Machine-learning estimates (not calculations)

Task: estimate the ML-HSE06 result for sodium hafnium sulfide (Na2HfS3) in Cmcm, orthorhombic.
Answer: formation energy -1.55 eV per atom